Learned estimates of DFT results for real and hypothetical materials

Calculations on the point defect Be_{S} in Be₄OS₃ [Pmn2₁, #31] (in the growth limit that most favours this defect) with ML-r2SCAN with HSE06 band edges (remark: further charges may be stable) yield an E_form (EF at midgap) of 3.7 eV.